β-Al0.75In0.25GaO3/β-Al0.75In0.5Ga0.75O3 on β-Al1.5Ga0.5O3(−201) by an ML model of a dielectric-dependent hybrid+SOC (remark: this method failed a lab check) => hole barrier from the first layer into the second layer -0.3 eV